Machine-learning estimates, not calculations

Crystal & Symmetry & Case & Method & Result \\
\hline
monoclinic HfO2 & P21/c & Mg_Hf-Si_O pair & ML-predicted HSE06 & binding energy for Mg_Hf(-2) + Si_O(+4) → Mg_Hf–Si_O(+2) 3.81 eV \\
crystalline InGaZnO4, with Ga and Zn ordered in rows & - & Lu_In-Y_In complex & ML-HSE06 & binding energy for E_F pinned at mid-gap 0.08 eV \\
beta-Ga2O3 & C2/m & complex of a Cd atom occupying a Ga site and Ge on the Ga site & ML-HSE06 & binding energy associated with Cd_Ga(0) + Ge_Ga(+1) → Cd_Ga–Ge_Ga(+1) 0.19 eV \\
wurtzite AlN & - & Zn_Al-Mn_i complex & ML-estimated HSE06 & neutral-state association energy 3.43 eV \\